Estimates for ideal, clean interfaces

According to ML-estimated r2SCAN+rVV10, Fm-3m Cu(110) on I-42m Cu2WS4(001) (remark: this method failed a lab check: work of separation) has a work of separation of 0.95 J/m².
At the ML-estimated r2SCAN+rVV10 level, R-3c Ti2O3(0001) on R-3m PdCoO2(0001) shows a work of separation of 5.31 J/m².
According to ML-estimated r2SCAN+rVV10, orthorhombic Ag2SO4(011)/rhombohedral BaTiO3(11-20) has a work of separation of 1.33 J/m².
According to ML-estimated r2SCAN+rVV10, CrB-type TaB(010)/monoclinic NbTe2(20-1) has a work of separation of 2.55 J/m².